Properties predicted by machine learning for materials that may not exist (not first-principles results)

Within ML-DFT (r2SCAN), Fe3TiO3F3 (R3) is found to have a me* along c of 12.0 m0.
Within ML-r2SCAN+U, CrCoB2Mo2O9 (P2_1/c) is found to have a me* along c of 9.8 m0.
Within ML-DFT (r2SCAN), BaPrIn2S6 (Pmc2_1) is found to have a me* along c of 1.00 m0.
Within ML-DFT (r2SCAN), ScCd2Cu5TeO5 (Cm) is found to have a me* along c of 0.52 m0.
Within ML-r2SCAN+rVV10, RbK2Ca2Cl7 (I4/mmm) is found to have a me* along c of 0.60 m0.
Within ML-r2SCAN+U, InMoF6 (P1) is found to have a me* along c of 0.63 m0.
Within ML-DFT (r2SCAN), Tb3CuSnSe7 (P6_3) is found to have a me* along c of 0.37 m0.
MgV2Ag2O7 (P3m1) was studied in ML-r2SCAN+U, where its me* along c equals 9.3 m0.
Within ML-DFT (r2SCAN), RbZnBe3F9 (P-6c2) is found to have a me* along c of 0.66 m0.
Within ML-r2SCAN+rVV10, Na3Mn2GeBr9 (P-3m1) is found to have a me* along c of 1.60 m0.
Rb3AgMo2Se8 (P-3m1) was studied in ML-DFT (r2SCAN), where its me* along c equals 3.7 m0.
pentalithium gallate (P2_1/m) was studied in ML-DFT (r2SCAN), where its me* along c equals 0.53 m0.